Machine-learning estimates, not calculations

At the ML-estimated HSE06 level, Cl on O's site next to Li on Al's site in alpha-Al2O3 (space group R-3c) (remark: shallow levels aren't counted) shows a transition level above valence band (+2/+1) of 0.52 eV.